Estimates only: a machine-learned model predicted what each named method would give, and no value below is a calculation or measurement. Some random noise has been added.

For reference, the ML-estimated DFT-r2SCAN segregation energy (minimum dopant energy over interface sites minus its energy within the semiconductor) for a single C interstitial at the WGe2/Si(001) interface (remark: an idealized interface) is -3.10 eV.
The dopant segregation energy (positive if the dopant prefers the semiconductor interior to every interface site) that ML-estimated DFT-r2SCAN assigns to Ta at an interstitial site placed at the Au (fcc)-on-Si(110) interface (remark: an idealized interface) is -2.59 eV.
Result for Zn at a site normally held by Si at the interface between Au and SiGe(001) (remark: an idealized interface), ML-estimated DFT-r2SCAN level, segregation energy (dopant energy at the best interface site minus that inside the semiconductor): -0.61 eV.
Within ML-estimated DFT-r2SCAN, the interface segregation energy for an interstitial Cr atom at the interface of amorphous Ho2Si2O7 on Si(001) (remark: an idealized interface; a learned potential made the glass) comes to -1.92 eV.
ML-estimated DFT-r2SCAN predicts the segregation energy (negative when the best interface site is more stable than a site inside the semiconductor) for Cl at an interstitial site at an interface site in the VPd3/SiGe(001) stack (remark: an idealized interface) to be -2.2 eV.
Density functional theory with ML-estimated DFT-r2SCAN puts the segregation energy (energy change on moving the dopant from inside the semiconductor to its most stable interface site) for the C_Si substitutional defect at an interface site in the Hf/Si(110) stack (remark: an idealized interface) at -0.6 eV.
As for the Pd_i defect at the junction of Sb (arsenic type) and SiGe(110) (remark: an idealized interface), the best-site segregation energy (interface minus semiconductor interior) with ML-estimated DFT-r2SCAN comes out at -1.4 eV.
ML-estimated DFT-r2SCAN | the Ru_i defect at the YZn3/Si(110) interface (remark: an idealized interface) | segregation energy (negative when the best interface site is more stable than a site inside the semiconductor) | -2.2 eV
Using ML-estimated DFT-r2SCAN, we find that the segregation energy (best interface site versus semiconductor bulk, negative values favour pile-up) for a substitutional Ge atom located at the Si(110)/Ca boundary (remark: an idealized interface) is -0.03 eV.
Based on ML-estimated DFT-r2SCAN, the dopant segregation energy (best interface site relative to the semiconductor interior, negative if the interface is preferred) for the Na interstitial at the buried interface of CoSi-covered Ge(001) (remark: an idealized interface) is estimated at -1.75 eV.
The ML-estimated DFT-r2SCAN data give the interfacial segregation energy for an extra N atom between lattice sites at the plane of contact between BaSi6 and Si(001) (remark: an idealized interface) as -2.63 eV.
Within ML-estimated DFT-r2SCAN, the dopant segregation energy for NbSi2 (CrSi2 type) on SiGe(110) with one C atom in an interstitial position at the interface (remark: an idealized interface) comes to -1.5 eV.
At the ML-estimated DFT-r2SCAN level, the dopant segregation energy for Pt at an interstitial site at the NbGe2/Ge(110) interface (remark: an idealized interface) is -2.2 eV.
Applied to the Zn/Si(111) interface with a single Ag interstitial (remark: an idealized interface), ML-estimated DFT-r2SCAN gives the segregation energy (dopant energy at the best interface site minus that inside the semiconductor) as -1.7 eV.
In the ML-estimated DFT-r2SCAN description of P at a site normally held by Si where TiIr meets Si(110) (remark: an idealized interface), the interface segregation energy (referenced to the dopant inside the semiconductor, negative if the best interface site attracts it) is about -1.1 eV.
We report the ML-estimated DFT-r2SCAN solute segregation energy (energy with the dopant at its preferred interface site less that with it in the semiconductor) for Pt at an interstitial site at the SiGe(001) face beneath a layer of amorphous Dy0.9Si0.1O1.55 (remark: an idealized interface; a learned potential made the glass) as -1.07 eV.
For Y5Ge3 on Ge(111) with interstitial S at the interface (remark: an idealized interface), the bulk-to-interface transfer energy (dopant energy at the best interface site minus that in the semiconductor) at the ML-estimated DFT-r2SCAN level of theory is -5.3 eV.
